Machine-learning estimates, not calculations

magnesium oxide, Hf_Mg-v_O pair
functional: ML-predicted DFT-HSE06
remark: shallow levels aren't counted
(+/0) level's depth below the conduction band minimum: 1.03 eV

gallium antimonide, C_i-O_i pair
functional: estimated DFT-HSE06
remark: shallow levels aren't counted
(2+/0) level relative to the valence band maximum: 0 eV

alpha-aluminum oxide, I_O-v_Al pair
functional: estimated DFT-HSE06
complex binding energy (positive if bound) for I_O^• + v_Al′ ⇌ (I_O–v_Al)^×: 5.01 eV

hafnon (hafnium silicate), Al_Si-C_Hf pair
functional: ML-estimated DFT-HSE06
complex binding energy (positive if bound) for Al_Si′ + C_Hf′′ ⇌ (Al_Si–C_Hf)′′′: -0.05 eV

4H-silicon carbide, Cl_C-Sn_Si pair
functional: ML-estimated DFT-HSE06
complex binding energy (positive if bound) for Cl_C^•• + Sn_Si^× ⇌ (Cl_C–Sn_Si)^••: 0.21 eV

α-quartz SiO2 (P3221), interstitial H next to interstitial N
functional: ML-estimated DFT-HSE06
complex binding energy (positive if bound) for H_i′ + N_i′ ⇌ (H_i–N_i)′′: -0.45 eV

monoclinic HfO2 (P21/c), Nb on Hf's site next to Ti on Hf's site
functional: estimated DFT-HSE06
complex binding energy (positive if bound) for Nb_Hf^• + Ti_Hf^• ⇌ (Nb_Hf–Ti_Hf)^••: -0.1 eV

InGaAs2 (P-4m2), Se migration by the interstitial mechanism, ordered zinc-blende, charge 0
functional: ML-estimated DFT-r2SCAN
migration barrier: 0.64 eV

Sc2O3 (Ia-3), Zr migration by the interstitial mechanism, bixbyite, charge 0
functional: ML-DFT-r2SCAN
migration barrier: 2.08 eV

β-silicon nitride, Ag_Si-Te_N pair
functional: surrogate DFT-HSE06
remark: shallow levels aren't counted
(0/−) level relative to the valence band maximum: 2.35 eV

h-boron nitride (P63/mmc), C_B-La_B pair
functional: ML-DFT-HSE06
complex binding energy (positive if bound) for C_B^• + La_B^• ⇌ (C_B–La_B)^••: 0.24 eV

bixbyite indium(III) oxide (Ia-3), Cu_In-La_In pair
functional: estimated DFT-HSE06
remark: shallow levels aren't counted
(+/0) level relative to the valence band maximum: 0.62 eV

silicon, diffusion of Si-site vanadium via Si vacancies, charge state +1
functional: ML-estimated DFT-r2SCAN
migration barrier: 1.65 eV

wurtzite ZnO (P63mc), Cu on Zn's site next to P on O's site
functional: surrogate DFT-HSE06
complex binding energy (positive if bound) for Cu_Zn^• + P_O^• ⇌ (Cu_Zn–P_O)^••: 1.26 eV

nickel monosilicide (Pnma), diffusion of Ni-site P via Ni vacancies, orthorhombic
functional: ML-estimated DFT-r2SCAN
migration barrier: 2.2 eV

gallium arsenide, Sn_Ga-N_i pair
functional: ML-estimated DFT-HSE06
complex binding energy (positive if bound) for EF at the CBM: 0.54 eV

ceria (cerium dioxide) (Fm-3m), Lu_Ce-Ti_Ce pair
functional: ML-estimated DFT-HSE06
remark: shallow levels aren't counted
(−/2−) level relative to the valence band maximum: 3.31 eV

tungstenite (tungsten disulfide) (P63/mmc), Sc_W-Ti_W pair
functional: ML-estimated DFT-HSE06
complex binding energy (positive if bound) for EF at the VBM: 0.2 eV

cassiterite (tin dioxide), Ca_Sn-Cu_i pair
functional: ML-DFT-HSE06
remark: shallow levels aren't counted
(0/−) level relative to the valence band maximum: 2.52 eV

germanium, diffusion of Ge-site Ta via Ge vacancies, charge state -2
functional: surrogate DFT-r2SCAN
migration barrier: 1.42 eV

copper(I) oxide (Pn-3m), migration of the Al interstitial, cuprite, charge state +3
functional: ML-predicted DFT-r2SCAN
migration barrier: 0.7 eV

cadmium telluride, Cd-site Sb neighboring vanadium at an interstitial site
functional: ML-estimated DFT-HSE06
complex binding energy (positive if bound) for Sb_Cd^• + vanadium_i^× ⇌ (Sb_Cd–vanadium_i)^•: 0.3 eV

α-quartz GeO2 (P3121), Hf on Ge's site next to interstitial C
functional: surrogate DFT-HSE06
complex binding energy (positive if bound) for Fermi level at the host's own trapped hole's level: 0.34 eV

indium phosphide, migration of the Al interstitial, charge state +1
functional: estimated DFT-r2SCAN
migration barrier: 1.13 eV

IGZO (P2/m), Ba_Zn-Hf_In pair, an ordered alloy
functional: estimated DFT-HSE06
complex binding energy (positive if bound) for neutral defects: 0.19 eV

yttria (Ia-3), migration of the P interstitial, bixbyite, charge state +1
functional: ML-estimated DFT-r2SCAN
migration barrier: 1.58 eV

HfZrO4 (Pc), S on O's site next to Zn on Zr's site, an ordered alloy
functional: ML-estimated DFT-HSE06
complex binding energy (positive if bound) for S_O^•••• + Zn_Zr′′ ⇌ (S_O–Zn_Zr)^••: 3.59 eV

gallium phosphide, Sr_Ga-Zn_Ga pair
functional: ML-predicted DFT-HSE06
complex binding energy (positive if bound) for Sr_Ga′ + Zn_Ga′ ⇌ (Sr_Ga–Zn_Ga)′′: -0.28 eV

zinc selenide, migration of the Cr interstitial, charge state +1
functional: ML-predicted DFT-r2SCAN
migration barrier: 0.49 eV

yttrium fluoride (Pnma), migration of the Pd interstitial, orthorhombic, charge state 0
functional: estimated DFT-HSE06
migration barrier: 0.62 eV

carbon (Fd-3m), diffusion of C-site Pt via C vacancies, diamond-cubic, charge state -2
functional: ML-estimated DFT-r2SCAN
migration barrier: 8.23 eV

zinc telluride, In_Zn-Re_Zn pair
functional: ML-DFT-HSE06
remark: shallow levels aren't counted
(+/0) level relative to the valence band maximum: 1.49 eV